Machine-learning estimates for materials that may not exist (not simulated directly)

Calculations on a (103)-oriented surface of BaCa₂O₃ (I4/mmm, tetragonal) with ML-r2SCAN yield an ionization energy of 3.29 eV.